# Neural-network predictions for possibly hypothetical materials

Compound	Symmetry	Method	Excess of the least direct gap over the band gap by DD-r2SCANH [eV]
GaVO4	I41/amd	ML-DD-r2SCANH	0.028
monoclinic Li2 O11 Sb4	#12	ML-DD-r2SCANH with spin-orbit coupling	0.043